Predictions of a model fitted to DFT for materials that may not exist (not calculations).

When PdCoTeO6 (space group P-31c, No. 163) is calculated with ML-r²SCAN+U, the ΔE to next CB (same spin) is 0.01 eV. We ran ML-r2SCAN meta-GGA on IrGaCa2O6 (space group P2_1/c, No. 14) and found that its ΔE to next CB (same spin) is 0.01 eV. When MoAg2F8 (space group C2/m, No. 12) is calculated with ML-r2SCAN meta-GGA, the ΔE to next CB (same spin) is 0.06 eV. We ran ML-r²SCAN+U on Cu3CrCO7P (space group R3, No. 146) and found that its ΔE to next CB (same spin) is 0.06 eV. When UAgRbS3 (space group Cmcm, No. 63) is calculated with ML-r²SCAN+rVV10, the ΔE to next CB (same spin) is 0.03 eV. We ran ML-r²SCAN+U on WNi2CuO6 (space group P1, No. 1) and found that its ΔE to next CB (same spin) is 1.58 eV. We ran ML-r²SCAN+U on CrV2Nb2O11 (space group P-4m2, No. 115) and found that its ΔE to next CB (same spin) is 0.12 eV. We ran ML-r²SCAN+U+rVV10 on CrInCl6 (space group C2, No. 5) and found that its ΔE to next CB (same spin) is 0.01 eV. When ReRb4O5 (space group I4, No. 79) is calculated with ML-r2SCAN meta-GGA, the ΔE to next CB (same spin) is 0.11 eV. We ran ML-r²SCAN+U on MnK2As2O6 (space group Pnnm, No. 58) and found that its ΔE to next CB (same spin) is 0.32 eV. We ran ML-r²SCAN+U on ZrMnF6 (space group C2/m, No. 12) and found that its ΔE to next CB (same spin) is 0.06 eV. We ran ML-r²SCAN+U on CrNb2O6 (space group P3) and found that its ΔE to next CB (same spin) is 0.08 eV. We ran ML-r²SCAN+U+rVV10 on Bi3Mn4Rb3I18Br3 (space group P-1, No. 2) and found that its ΔE to next CB (same spin) is 0.11 eV. We ran ML-r²SCAN+U on Cr3Ti4As6O24 (space group P-1, No. 2) and found that its ΔE to next CB (same spin) is 0.02 eV. We ran ML-r²SCAN+U on FeNa2Ni2O4 (space group P21/c) and found that its ΔE to next CB (same spin) is 0.12 eV. We ran ML-r²SCAN+U on UCrSr2O6 (space group P2_1/c, No. 14) and found that its ΔE to next CB (same spin) is 0.00 eV.